Machine-learning estimates, not calculations

1. wurtzite gallium nitride, defect pair of F incorporated on the N sublattice and a C interstitial defect: surrogate HSE06 (remark: shallow levels aren't counted) (1+/0) charge transition level below the CBM 0.84 eV
2. diamond cubic silicon [Fd-3m, no. 227], defect pair of a F interstitial defect and a Na interstitial defect: ML-predicted HSE06 (remark: shallow levels aren't counted) (2+/0) charge transition level above the VBM 0.32 eV
3. 4H-silicon carbide, defect pair of Be incorporated on the Si sublattice and vanadium incorporated on the Si sublattice: ML-predicted HSE06 binding energy Eb (positive means attraction) for Be_Si′′ + vanadium_Si′ ⇌ (Be_Si-vanadium_Si)′′′ -0.84 eV
4. c-indium oxide, defect pair of Zn incorporated on the In sublattice and a Ni interstitial defect: ML-predicted HSE06 (remark: shallow levels aren't counted) (2+/1+) charge transition level above the VBM 0.06 eV
5. ZrO2 [P42/nmc], Sb migration by the interstitial mechanism, tetragonal, charge -1: ML-estimated r2SCAN migration barrier 0.92 eV
6. m-hafnium oxide, defect pair of Ta incorporated on the Hf sublattice and a C interstitial defect: estimated HSE06 binding energy Eb (positive means attraction) for Ta_Hf• + Cᵢ•• ⇌ (Ta_Hf-Cᵢ)••• -0.08 eV
7. theta-alumina [C2/m, no. 12], defect pair of Ca incorporated on the Al sublattice and Ga incorporated on the Al sublattice: estimated HSE06 (remark: shallow levels aren't counted) (0/1-) charge transition level above the VBM 0.9 eV
8. wurtzite aluminum nitride, defect pair of Hf incorporated on the Al sublattice and Se incorporated on the N sublattice: ML-HSE06 binding energy Eb (positive means attraction) for Hf_Al× + Se_N× ⇌ (Hf_Al-Se_N)× 1.25 eV
9. zincblende gallium arsenide [F-43m, no. 216], defect pair of Se incorporated on the As sublattice and a Ga vacancy defect: surrogate HSE06 (remark: shallow levels aren't counted) (1-/2-) charge transition level above the VBM 0.45 eV
10. alpha-quartz silica [P3₂21, no. 154], defect pair of a C interstitial defect and an O self-interstitial: ML-HSE06 binding energy Eb (positive means attraction) for Fermi level at the conduction band minimum -1.66 eV
11. β-gallium oxide, Vac_Ga-mediated Ta_Ga diffusion, q=-3: ML-predicted HSE06 migration barrier 2.7 eV